Rough figures, taken from calculations and perturbed at random

[approximate HSE06] β-Si3N4, Al_Si-Ti_Si pair: transition level above valence band (0/-1) = 1.06 eV
[approximate HSE06] 4H-SiC, substitutional vanadium on the Si site paired with the C self-interstitial: (0/+) defect level above the top of the valence band = 1.29 eV